Machine-learning estimates, not calculations

Task: estimate the surrogate hybrid DFT (HSE06) result for Al on Ge's site next to Ti on Ge's site in rutile GeO2 in P42/mnm.
Answer: binding energy Eb for neutral pair from neutral constituents (> 0 is attractive) 0.07 eV

Q: What does ML-predicted hybrid DFT (HSE06) give for Ca on Ga's site next to Sr on Ga's site in wurtzite GaN in P63mc?
A: The binding energy Eb for Fermi energy at the valence band edge (> 0 is attractive) is 0.53 eV.